Machine-learned estimates follow: all values approximate what the named method would give, and none is a calculation or measurement. Some random noise has been added.

The estimated HSE06 result for the pair dissociation energy (energy needed to split the neutral pair into isolated neutral defects) of a complex of Zr at an interstitial site and Nb substituting for In at nearest-neighbour separation in InGaAs2 (P-4m2) is about 0.9 eV.
Within the estimated r2SCAN approximation, the dopant segregation energy (positive if the dopant prefers the semiconductor interior to every interface site) for a substitutional Ga atom at the Ni2Si/Ge(111) interface (remark: an idealized interface) takes the value -0.6 eV.
If you need the work of separation for the Ru(0001)-on-fluorite-type SrF2(110) interface carrying an amount of C equivalent to 0.33 ML (remark: not checked against measurements), estimated r2SCAN gives about 0.0 J/m².
Estimated HSE06 | the Mg_Si substitutional defect and an extra Hf atom between lattice sites on neighbouring sites in hafnon, HfSiO4 | neutral-pair binding energy | about 9.88 eV
For the work of separation for WSi-ended W5Si3(110) (W5Si3 structure) coated with NiAl(110), with N at a dose of 1.3e15 cm^-2 at the boundary (remark: this method has passed no lab check, and failed one on pairs that react), the estimated r2SCAN+rVV10 value is about 1.99 J/m2.
If estimated r2SCAN is used for ZrSi (FeB type) on Ge(001) with the Li interstitial at the interface (remark: an idealized interface), the resulting segregation energy (energy change on moving the dopant from inside the semiconductor to its most stable interface site) is -1.3 eV.
In the estimated HSE06 description of the first-neighbour pair formed by a single Zn atom replacing Si and In substituting for Si in Si, the neutral-pair binding energy is 0.8 eV.
